Note: every value here is a machine-learned estimate of the named method's result; none was calculated or measured. Some random noise has been added.

ML-predicted HSE06 predicts the binding energy for one Au atom in an interstitial position adjacent to substitutional Mg on the Si site in Si3N4 (P63/m) (remark: all defects neutral) to be 2.0 eV.
We report the ML-predicted HSE06 neutral binding energy (referenced to the two isolated neutral defects, positive if pairing is favoured) for the nearest-neighbour pair of an extra Hf atom between lattice sites and a single Se atom replacing Te in CdTe (F-43m) as 0.25 eV.
The ML-predicted HSE06 number for the binding energy (drop in energy from two distant neutral defects to one neutral pair) of the 1NN complex of Cr substituting for Ge with a single Br atom replacing O in rutile GeO2 is 3.18 eV.
Estimated defect binding energy (pair and separate parts all uncharged, positive means bound) for F on the O sublattice directly beside Ba on the Ti sublattice in SrTiO3 (I4/mcm) (ML-predicted HSE06): 3.8 eV.
The value we adopt for the ML-predicted HSE06 pair stabilization energy (energy saved by combining two neutral defects into a neutral complex) of the Ru interstitial adjacent to one H atom in an interstitial position in orthorhombic Si2N2O is about 3.3 eV.
Based on ML-predicted HSE06, the binding energy (separated minus paired, all defects neutral) for one vanadium atom in an interstitial position adjacent to the Zn-on-Y substitution in Y2O3 is estimated at 5.14 eV.
For the neutral-pair binding energy of one P atom in place of a host Si atom immediately neighbouring F at a site normally held by O in orthorhombic Si2N2O, ML-predicted HSE06 yields 1.29 eV.
Result for the Na-on-In substitution with a single Cr interstitial as its nearest neighbour in In0.5Ga0.5As, with In and Ga in alternate (001) planes (the real alloy is mostly random), ML-predicted HSE06 level, pair binding energy (energy of the isolated neutral defects minus that of the neutral pair): 1.9 eV.
ML-predicted HSE06 | a pair of adjacent defects in Si2N2O (Cmc21) comprising Cr substituting for Si and the Te_O substitutional defect | binding energy (cost of moving the two defects far apart, all species neutral) | 1.1 eV
Question: For one Nb atom in an interstitial position paired with substitutional Au on the In site at nearest-neighbour distance in crystalline InGaZnO4, with Ga and Zn ordered in rows, what is the defect-pair binding energy (all species neutral, positive for attraction) in ML-predicted HSE06? Answer: 4.75 eV.
The entry for the nearest-neighbour configuration of one Zn atom in an interstitial position and a vacancy left by a missing O atom in quartz-type GeO2 records the ML-predicted HSE06 complex binding energy (sum of the two neutral formation energies minus that of the neutral pair) as 1.2 eV.
According to ML-predicted HSE06, the neutral-pair binding energy (positive when the pair is more stable than its separate neutral parts) for a complex of the Co interstitial and one Mo atom in an interstitial position at nearest-neighbour separation in ZnTe (F-43m) equals about 1.0 eV.
Next is substitutional Br on the Te site and the Br_Te substitutional defect in adjacent positions in the ZnTe lattice (remark: all defects neutral), where ML-predicted HSE06 puts the pair binding energy at 0.32 eV.
What does ML-predicted HSE06 give for the association energy (energy released on pairing, with all species neutral) of one Co atom in place of a host Hf atom adjacent to the Bi_O substitutional defect in polar orthorhombic HfO2? 4.06 eV.
